Estimated by a model fitted to DFT

Q: What does ML-HSE06 give for Zr(Ga) diffusing via V(Ga) in the -2 charge state in GaSb (zinc-blende)?
A: The rate-limiting migration barrier is 1.93 eV.

Task: estimate the ML-predicted HSE06 result for Cr_i with charge +2 in Al2O3 (corundum).
Answer: diffusion barrier 3.75 eV

Task: estimate the ML-predicted HSE06 result for the P_La substitutional defect in the first coordination shell of a single Zr atom replacing La in A-type La2O3.
Answer: binding energy associated with P_La(-3) + Zr_La(+1) → P_La–Zr_La(-2) 0.76 eV

Task: estimate the estimated HSE06 result for germanium at a gallium site next to yttrium in place of one gallium atom in wurtzite GaN.
Answer: pair binding energy (Ge_Ga(+1) + Y_Ga(0) → Ge_Ga–Y_Ga(+1)) 0.06 eV

Q: What does surrogate HSE06 give for interstitial Fe paired with an interstitial C atom at nearest-neighbour distance in C (Fd-3m)?
A: The stabilization energy of the pair in C_i(0) + Fe_i(0) → C_i–Fe_i(0) is 4.52 eV.

Task: estimate the ML-HSE06 result for a single Hf atom replacing Ga and Nb occupying one Ga site side by side in monoclinic Ga2O3 (remark: shallow levels aren't counted).
Answer: (+2/+1) level measured from the valence band maximum 3.17 eV

Q: What does estimated HSE06 give for B on Si's site next to Re on Si's site in diamond cubic Si (Fd-3m)?
A: The neutral binding energy is 1.53 eV.

Task: estimate the ML-HSE06 result for Fe on Ti's site next to La on Ti's site in tetragonal SrTiO3.
Answer: pair binding energy for a Fermi level at the host's own trapped hole's level 0.26 eV

Task: estimate the ML-predicted HSE06 result for Fe on Al's site next to interstitial Cr in wurtzite AlN (P63mc) (remark: shallow levels aren't counted).
Answer: (+2/+1) level measured from the valence band maximum 1.41 eV

Q: What does ML-HSE06 give for Mn on Hf's site next to interstitial O in monoclinic HfO2?
A: The binding energy associated with Mn_Hf(-1) + O_i(0) → Mn_Hf–O_i(-1) is 0.59 eV.

Q: What does ML-HSE06 give for strontium replacing a germanium atom beside boron on the germanium site in quartz-type GeO2?
A: The fixed-charge binding energy (q = +1) is 2.27 eV.

Task: estimate the surrogate HSE06 result for the La-on-In substitution and N occupying one O site on neighbouring sites in bixbyite In2O3 (remark: shallow levels aren't counted).
Answer: transition level below conduction band (0/-1) 0.55 eV

Task: estimate the ML-estimated HSE06 result for Ga on As's site next to Sb on Ga's site in zinc-blende GaAs (remark: shallow levels aren't counted).
Answer: distance of the +1/0 level below the conduction band 1.23 eV

Q: What does surrogate HSE06 give for the Ba_Zr-Sr_Zr pair in monoclinic ZrO2 (remark: shallow levels aren't counted)?
A: The E_C − ε(0/-2) is 3.62 eV.

Q: What does estimated HSE06 give for tellurium in place of one phosphorus atom beside a lithium atom occupying a gallium site in zinc-blende GaP?
A: The binding energy (positive if they attract) (between neutral defects) is 3.04 eV.

Task: estimate the ML-r2SCAN result for Co migration by the interstitial mechanism in AlAs (F-43m) (zinc-blende, charge +2).
Answer: long-range migration barrier 0.66 eV

Q: What does ML-predicted HSE06 give for Mg substituting for Ce next to interstitial Cl in ceria (CeO2) (Fm-3m) (remark: shallow levels aren't counted)?
A: The +1/0 thermodynamic level (from VBM) is 1.14 eV.

Task: estimate the ML-HSE06 result for the Mn_Ga substitutional defect as a nearest neighbour of substitutional Ag on the Ga site in In0.5Ga0.5As, with In and Ga in alternate (001) planes (the real alloy is mostly random).
Answer: energy released by the reaction Ag_Ga(-1) + Mn_Ga(0) → Ag_Ga–Mn_Ga(-1) 0.12 eV

Q: What does ML-predicted HSE06 give for Zn at a site normally held by Ge as a nearest neighbour of one O atom in an interstitial position in germanium?
A: The complex binding energy, Zn_Ge(-2) + O_i(0) + 2 h⁺ → Zn_Ge–O_i(0) is 0.21 eV.

Q: What does ML-estimated HSE06 give for the Cl_i defect immediately neighbouring an interstitial K atom in α-CaF2?
A: The pair binding energy (Cl_i(-1) + K_i(+1) → Cl_i–K_i(0)) is 0.85 eV.

Q: What does ML-predicted r2SCAN give for F substituting Au and migrating via a Au vacancy in fcc Au?
A: The activation energy for migration is 0.22 eV.

Task: estimate the ML-r2SCAN result for interstitial Sb atoms [-1] in rutile TiO2.
Answer: activation energy for migration 1.17 eV

Task: estimate the ML-HSE06 result for the Zr-on-Sn substitution directly beside one N atom in place of a host O atom in rutile SnO2 (P42/mnm).
Answer: E_B (neutral) -0.21 eV

Task: estimate the estimated HSE06 result for the Cu_i defect with a single Ga atom replacing Hf as its nearest neighbour in HfZrO4 (Pc) (an ordered alloy) (remark: shallow levels aren't counted).
Answer: +2/+1 level relative to the VBM 0.76 eV